Values estimated by a neural network for possibly hypothetical materials (not simulated directly).

When monoclinic MnGa₁₄SiAs₁₆ (Cm, No. 8) (at 300 K) is calculated with ML-r²SCAN+rVV10, the κ_L (isotopically pure) is 22.3 W/(m·K). We ran ML-DFT-HSE06 on a (110) slab of orthorhombic Sb₃AsSe₆ (Cmc2₁, No. 36) (from the bulk band edges) and found that its valence band maximum below the vacuum level is 5.61 eV. We ran ML-r²SCAN with HSE06 band edges on Ge (111) contacted by ScCo₂ (remark: this method failed a lab check) and found that its E_c − E_F at the interface is 0.38 eV. When AlGaN₂ (101̄0) contacted by ZrGa₂ is calculated with ML-r²SCAN with HSE06 band edges (remark: this method failed a lab check), the E_c − E_F at the interface is 1.54 eV. We ran ML-DFT-r2SCAN on tetragonal Sc₃Rh₂Ag (P4/mmm, No. 123) and found that its heat of formation is -0.80 eV atom⁻¹. When a (100) slab of orthorhombic As₂Se₂S (Pnma, No. 62) is calculated with ML-BEEF-vdW, on RPBE's structures, the E_ads of CO (BEEF-vdW) is 0.01 eV. We ran ML-r²SCAN+rVV10 on the (120) surface of CoIn2Te4 (Cm) (from the bulk band edges) and found that its valence band maximum below the vacuum level is 5.12 eV. We ran ML-DFT-r2SCAN on the Ir–Sc exchange defect in tetragonal Ba₃Sc₂Ir₂As₂O₅ (I4/mmm, No. 139) (charge: 0) and found that its formation energy of a close antisite pair is 4.27 eV. When the (10-12) surface of Rb2ReBr6 (P-31m) is calculated with ML-r²SCAN+rVV10, the specific surface energy is 0.18 J m⁻². We ran ML-DFT-r2SCAN on melt-quenched amorphous Al₂O₃–P₂O₅ (95 mol% Al₂O₃, 5 mol% P₂O₅) (remark: a learned potential made the glass) and found that its static relative permittivity ε_r is 8.1. When orthorhombic ordered TiGe₀.₅Si₁.₅ (Pmmn, No. 59) is calculated with ML-DFT-r2SCAN, the average linear thermal expansivity at T = 300 K is 9.7 ppm/K. We ran ML-DFT-r2SCAN on tetragonal KAgSc (I4/mmm, No. 139) and found that its heat of formation is 0.00 eV atom⁻¹. When trigonal Sc₂GeI₂ (P3̄m1, No. 164) is calculated with ML-DFT-r2SCAN, the bulk modulus is 20.9 GPa. We ran ML-r²SCAN with hybrid band edges on Hf₀.₅Ge₀.₅O₁.₇₁N₀.₁₉/4H-SiC (remark: a learned potential made the glass; this method failed a lab check) and found that its ΔE_c (Hf₀.₅Ge₀.₅O₁.₇₁N₀.₁₉ relative to 4H-SiC) is 0.48 eV. We ran ML-r²SCAN+rVV10 on melt-quenched amorphous As₃₀Sb₂₇Te₄₃ (at.%) (remark: a learned potential made the glass) and found that its density (d) is 5.66 g/cm³. When orthorhombic Al₂SiO₅ (Cmcm, No. 63) (at 300 K) is calculated with ML-DFT-r2SCAN, the κ_L (isotopically pure) is 14.8 W/(m·K). We ran ML-DD-RSH-CAM on an O antisite on the As site in monoclinic La₃AsO₃ (C2/m, No. 12) (remark: further charges may be stable) and found that its (+/0) CTL above the VBM is 1.02 eV. We ran ML-r²SCAN+rVV10 on melt-quenched amorphous Zn₃₀Ge₅₂Sb₉Te₉ (at.%) (remark: a learned potential made the glass) and found that its Young's modulus E is 63 GPa. When orthorhombic LuOs₂SiC (Cmcm, No. 63) is calculated with ML-DFT-r2SCAN, the elastic shear modulus is 90 GPa. We ran ML-DFT-r2SCAN on melt-quenched amorphous Ga₄₁Ge₂₄Te₃₅ (at.%) (remark: a learned potential made the glass) and found that its static relative permittivity ε_r is 18.7. We ran ML-r²SCAN+rVV10 with HSE06 band edges on the interface between CuPd (110) and KBr (110) and found that its E_c − E_F at the interface is 2.36 eV. We ran ML-DFT-r2SCAN on melt-quenched amorphous SnO₂–Ga₂O₃–ZnO–TeO₂ (53.8 mol% SnO₂, 17 mol% Ga₂O₃, 15.2 mol% ZnO, 14 mol% TeO₂) (remark: a learned potential made the glass) and found that its static relative permittivity ε_r is 14.0. We ran ML-r²SCAN+rVV10 on Mg12BeZn3CdSe17 (C2/c) and found that its predicted energy band gap is 2.33 eV. When orthorhombic Cu₂Au₃Zn (Cmmm, No. 65) is calculated with ML-DFT-r2SCAN, the plasma energy is 8.27 eV. We ran ML-DFT-r2SCAN on rhombohedral Mg₉Sc₂Ta₄Ti₆Cr₃ (R3̄m, No. 166) and found that its predicted energy band gap is 0.00 eV. When SiO₂/HfO₂ (amorphous, dipole layer: As oxide) is calculated with ML-DFT-r2SCAN (remark: a learned potential made the glass; this method failed a lab check; the HfO2 is largely crystalline), the V_t shift is -0.442 V. When CoSnBi2F11 (C2/m) is calculated with ML-r²SCAN+U, the static ε_r is 31.1. When monoclinic TlBi₄In₇S₁₈ (Pm, No. 6) is calculated with ML-DFT-r2SCAN, the ion-clamped dielectric constant (r²SCAN) is 8.1. We ran ML-DFT-HSE06 on a (010) slab of monoclinic C₅H₅NO₃SZn (P2₁/c, No. 14) (from the bulk band edges) and found that its valence band maximum below the vacuum level is 6.60 eV. When a film of Pd₃Ta on HfSiO₄ is calculated with ML-DFT-r2SCAN (remark: a learned potential made the glass), the work of adhesion W_ad for rigid separation is 0.84 J m⁻². We ran ML-DFT-r2SCAN on Zr dissolved in Ti at 800 K and found that its segregation free energy at grain boundaries (ΔF_seg) is -0.16 eV. We ran ML-DFT-r2SCAN on rhombohedral Ca₂CdPbS₄ (R3m, No. 160) and found that its hole effective mass m_p* is 0.66 m₀.